Crystal	Space group	Case	Theory	Electron affinity [eV]
Cu2ZrF8	I222	(001) surface, from the bulk band edges	ML-DFT (r2SCAN)	6.06
Y3ScO6	R3	(10-14) surface, from the bulk band edges	ML-hybrid DFT (HSE06)	0.27
Ti₄TaTe₄ (110) surface	I4/m	from the bulk band edges	ML-hybrid DFT (HSE06)	3.32
AlN	Fmm2	(010) surface, from the bulk band edges	ML-hybrid DFT (HSE06)	1.32
Ba₂GeO₄ (barium orthogermanate)	P2₁/m	(001) facet, from the bulk band edges	ML-r2SCAN+rVV10	-0.19
Zn₃Ti₄Mo₃O₂₀ (001) surface	P2/c	from the bulk band edges	ML-hybrid DFT (HSE06)	4.99
CaZnSbF (101) surface	P4/nmm	from the bulk band edges	ML-hybrid DFT (HSE06)	2.96
Ca₂BP₂F (001) surface	Pnma	from the bulk band edges	ML-DFT (r2SCAN)	2.80